Crystal; Symmetry; Method; Remark; Result
Ba2SrZnSb2O; No. 71; ML-r2SCAN+SOC; -; valence-band spin-splitting coefficient α 0.0000 eV Å
Sr3TaF11; Fmmm; ML-r2SCAN+rVV10; -; average volume per atom 14.0 Å³/atom
Sc10In3Ru3Se10S15; No. 156; ML-r2SCAN+rVV10; -; spin polarization ratio at the Fermi energy (absolute value) 42.7 %
Sc5Au2In; No. 140; ML-DFT-r2SCAN; -; average interband dielectric loss factor ε″ over the 800–2500 nm band 41.2
La(111)/pseudobrookite-type Ta3N5(011); -; ML-r2SCAN+rVV10; this method failed a lab check; min(W_sep, 2γ_metal) 1.70 J/m²
Ti3MnNi2Ga3; No. 107; ML-DFT-r2SCAN; -; imaginary part of the dielectric constant due to interband transitions at 3 eV 20.8
Sc3Ir3Zn; No. 63; ML-DFT-r2SCAN; -; intensity reflection coefficient at 650 nm 54.2 %
ErNi2Al2; No. 129; ML-DFT-r2SCAN; -; ħω_p (intraband, unscreened) 4.69 eV